Estimates from a network trained on simulations for known or invented materials (not simulated directly).

Q: What does ML-r²SCAN+rVV10 give for Ba4NTe2 (I4/mmm)?
A: The plasma energy is 2.49 eV.